formula, space group, theory, effective mass of electrons [m_0]
ordered Mg₀.₅Zn₀.₅Se, I4̄2d, ML-r2SCAN+rVV10, 0.18
P2WO8, P2, ML-r2SCAN, 2.6
ZnGa2GeP4, I-42m, "ML-HSE06 with spin-orbit coupling where it matters, over all directions", 0.4
LaGeTaO₆, P3̄1c, ML-r2SCAN+U, 1.1
strontium calcium oxide (Sr₂CaO₃), Fddd, ML-r2SCAN, 0.5
HgSc₂SiO₆, P1̄, "ML-HSE06 with spin-orbit coupling where it matters, over all directions", 0.8
La3Ga5NbO14, C2, ML-r2SCAN, 1.8
potassium zinc ruthenium oxide (K₃Zn₂RuO₆), C2/m, ML-r2SCAN, 7